Predictions of a model fitted to DFT for materials that may not exist (not first-principles results):

## orthorhombic Ca$_{4}$Ta$_{2}$Ga$_{2}$WO$_{15}$ (Cmmm)
ML-DFT (r2SCAN) results
estimated band gap E$_{g}$: 2.96 eV

## monoclinic Ca$_{2}$CuAu (P2$_{1}$/m)
ML-DFT (r2SCAN) results
estimated band gap E$_{g}$: 0.00 eV

## Al7FeNb16O48 (Fmmm)
ML-r2SCANh results
estimated band gap E$_{g}$: 0.77 eV

## rhombohedral MgCe$_{2}$C (R3m)
ML-DFT (r2SCAN) results
estimated band gap E$_{g}$: 0.00 eV